Neither calculated nor measured, every value below is a machine-learned model's estimate of what the named method would find. Some random noise has been added.

Entry for Ga-terminated Ti2GaC (0001) coated with Ru (0001), with Cl impurities at 7.0e14 cm⁻² at the boundary (remark: this method has passed no lab check, and failed one on pairs that react): ML-estimated r2SCAN+rVV10 relaxed work of separation (impurity left on the energetically preferred surface) = 0.5 J/m^2.
For the W (110)/LaAlO3 (10-14) junction incorporating 9.9 atoms/nm² of Al (remark: not checked against measurements), the relaxed separation work (lower of the values for leaving the impurity on the film or on the substrate) expected from ML-estimated r2SCAN meta-GGA is about 1.52 J/m^2.
Within the ML-estimated r2SCAN meta-GGA approximation, the relaxed separation energy per unit area for Fe (110) on HfC (001) with 8.0 B atoms per square nanometre between them (remark: not checked against measurements) takes the value 3.47 J/m^2.
For the relaxed film-substrate work of separation of the CuAu (101)/SnO2 (101) stack with 3.7 atoms of N per square nanometre between the layers (remark: this method failed a lab check: a work of adhesion's change between two substrates), ML-estimated r2SCAN+rVV10 yields 1.59 J/m^2.
Result for the NiAl (110)/MoSi2 (001) boundary decorated with 4.9 atoms of N per square nanometre (remark: this method has passed no lab check, and failed one on pairs that react), ML-estimated r2SCAN+rVV10 level, interfacial work of separation: 2.65 J/m^2.
The ML-estimated r2SCAN+rVV10 functional places the relaxed work of separation (cost per unit area of detaching the film, with the impurity on the more favourable face) for the W (110)/B-terminated W2B (001) stack with Cl at an areal density of 3.2 nm^-2 between the layers (remark: this method has passed no lab check, and failed one on pairs that react) at about 1.5 J/m^2.
The predicted relaxed work of separation (cost per unit area of detaching the film, with the impurity on the more favourable face) for Nb (110) deposited over an amount of F equivalent to 0.83 ML on LiTaO3 (10-10) (remark: not checked against measurements), using ML-estimated r2SCAN meta-GGA, is 0.6 J/m^2.
The ML-estimated r2SCAN meta-GGA number for the work of separation of the Rh (111)/ThO2 (111) interface with O at a coverage of 0.56 ML (remark: not checked against measurements) is 0.68 J/m^2.
At the ML-estimated r2SCAN+rVV10 level, the relaxed interfacial work of separation for W (110) bonded to B-terminated HfB2 (0001) with 1.4e15 atoms/cm² of C in between (remark: this method has passed no lab check, and failed one on pairs that react) is 2.57 J/m^2.
For Nb (110) on polar orthorhombic hafnia-structured ZrO2 (100) with P at a coverage of 1/3 ML where the two meet (remark: this method failed a lab check: a work of adhesion's change between two substrates), the work of separation after relaxation at the ML-estimated r2SCAN+rVV10 level of theory is 2.0 J/m^2.
Based on ML-estimated r2SCAN meta-GGA, the work of separation (relaxed, with the impurity staying on whichever surface gives the lower energy) for an interface holding 1.44 ML of S between La (001) and Hf-terminated SrHfO3 (101) (remark: not checked against measurements) is estimated at 1.34 J/m^2.
For Al (111) on B-terminated VB2 (0001) with 0.89 ML of N where the two meet (remark: not checked against measurements), the relaxed work of adhesion at the ML-estimated r2SCAN meta-GGA level of theory is 0.9 J/m^2.
